Estimated by a model fitted to DFT

1. P63/mmc WB2(10-12) on P63/m Si3N4(10-10): ML-predicted r²SCAN+rVV10 (remark: this method failed a lab check: work of separation) work of separation 3.1 J/m²
2. cubic TbHg (110) on tetragonal Ir3Si (101): ML-predicted r²SCAN+rVV10 work of separation 3.7 J/m²
3. cubic LaRh2 (100) on rhombohedral La4Ti3O12 (10-14): ML-predicted r²SCAN+rVV10 (remark: this method failed a lab check: work of separation) work of separation 1.9 J/m²
4. P63/mmc Hf(10-10) on Fm-3m YSb(100): ML-predicted r²SCAN+rVV10 work of separation 2.1 J/m²